Rough figures, taken from calculations and perturbed at random

Formula  Symmetry  System  Functional  Remark  Result
baddeleyite-type HfO2  -  Ta–Sr defect pair (Ta_Hf–Sr_Hf)  approximate hybrid DFT (HSE06)  the host may rearrange around Sr_Hf–Ta_Hf(+2); the host may rearrange around Sr_Hf(+2)  E_bind (Fermi level at the host's own trapped hole's level, isolated defects minus complex) -1.04 eV
Al2O3  C2/m  diffusion of Al-site Zr via Al vacancies, θ-phase, charge state -2  approximate DFT (r2SCAN)  -  E_mig along [0 1 0] 3.36 eV